Machine-learning estimates, not calculations

crystal & method & remark & interfacial work of separation [J/m2] \\
\hline
Ibam Ba2ZnBi2(011) on P63/mmc InSe(0001) & surrogate r²SCAN+rVV10 & - & 0.41 \\
MoP(10-11) grown on ZrCoBi(110) & surrogate r²SCAN+rVV10 & this method failed a lab check: work of separation & 2.92 \\
Fm-3m PbTe(100) on Pmn21 Te2SO7(010) & surrogate r²SCAN+rVV10 & - & 0.16 \\
Au(111) on N-ended Ta2N(0001) (ε-Fe2N structure) & surrogate r²SCAN+rVV10 & this method has passed no lab check, and failed one on pairs that react & 1.33 \\
Pm-3m TbZn(100) on P213 FeSi(100) & surrogate r²SCAN+rVV10 & this method failed a lab check: work of separation & 3.54 \\
HfN(100) grown on PrCd(110) & surrogate r²SCAN+rVV10 & - & 1.9 \\
Li2Te(111) grown on Mg3Sb2(10-11) & surrogate r²SCAN+rVV10 & - & 0.62 \\
Ti-terminated Ti2GaC(0001)–Pt(111) interface & surrogate r²SCAN+rVV10 & this method has passed no lab check, and failed one on pairs that react & 6.13 \\